# Values estimated by a neural network

[ML-r2SCAN+U] NiSbVO6 in P-31c: c-axis hole effective mass = 3.3 m_0
[ML-r2SCAN+rVV10] orthorhombic Pt₃Fr₂S₄ in Fmmm: c-axis hole effective mass = 2.05 m_0
[ML-r2SCAN] orthorhombic TlRbO₂ in Pmna: c-axis hole effective mass = 3.9 m_0
[ML-r2SCAN] trigonal ZnBaCaF₆ in P-31c: c-axis hole effective mass = 8.7 m_0
[ML-r2SCAN] triclinic ScNiBaS₃ in P-1: c-axis hole effective mass = 2.73 m_0
[ML-r2SCAN+rVV10] tetragonal ZrSr₂O₄ in I4/mmm: c-axis hole effective mass = 1.09 m_0
[ML-r2SCAN+U+rVV10] hexagonal NiRbI₃ in P6₃/mmc: c-axis hole effective mass = 1.92 m_0
[ML-r2SCAN] trigonal Sr₃H₅Br in P3m1: c-axis hole effective mass = 1.59 m_0
[ML-r2SCAN+U+rVV10] monoclinic MnCdKCl₅ in C2/c: c-axis hole effective mass = 4.3 m_0
[ML-r2SCAN] monoclinic Al₄SrO₇ in C2/c: c-axis hole effective mass = 1.48 m_0
[ML-r2SCAN] tetragonal AgK₃F₆ in I4/mmm: c-axis hole effective mass = 8.2 m_0
[ML-r2SCAN] monoclinic WVKO₆ in Cc: c-axis hole effective mass = 3.9 m_0
[ML-r2SCAN] NiAg2TiO4 in I222: c-axis hole effective mass = 2.30 m_0
[ML-r2SCAN] trigonal Cu₂TlAsS₄ in P-3m1: c-axis hole effective mass = 1.98 m_0
[ML-r2SCAN+rVV10] rhombohedral Cu₃TlSe₂ in R3m: c-axis hole effective mass = 1.82 m_0
[ML-r2SCAN+rVV10] triclinic TeBr₂Cl₂O in P-1: c-axis hole effective mass = 3.7 m_0
[ML-r2SCAN] BaSm2Ac2O7 in P42/mnm: c-axis hole effective mass = 4.3 m_0
[ML-r2SCAN+rVV10] tetragonal Cs₂SeCl₂O₄ in I4/m: c-axis hole effective mass = 4.6 m_0
[ML-r2SCAN+U] CoCr2TiO6 in I-42d: c-axis hole effective mass = 7.4 m_0
[ML-r2SCAN+rVV10] PbGe3O8 in P-3m1: c-axis hole effective mass = 3.0 m_0
[ML-r2SCAN+U] MgNi7O8 in Amm2: c-axis hole effective mass = 2.78 m_0
[ML-r2SCAN] rhombohedral Sr₃NaSbO₆ in R-3c: c-axis hole effective mass = 3.4 m_0
[ML-r2SCAN+rVV10] tetragonal ordered Li₁.₅K₀.₅S in P-4m2: c-axis hole effective mass = 4.0 m_0
[ML-r2SCAN] KGaH2 in Cmcm: c-axis hole effective mass = 0.272 m_0